Hf$_2$Ce$_3$K$_5$As$_5$O$_5$ [Cm] | ML-r²SCAN | CBM effective mass 23 m_e
Re$_2$CdHgO$_8$ [C2/m] | ML-r2SCAN+rVV10 | CBM effective mass 2.7 m_e
PbO$_5$P [C2] | ML-r²SCAN | CBM effective mass 2.6 m_e
B$_{17}$H$_{15}$TeO [P$\bar{1}$] | ML-r2SCAN+rVV10 | CBM effective mass 5 m_e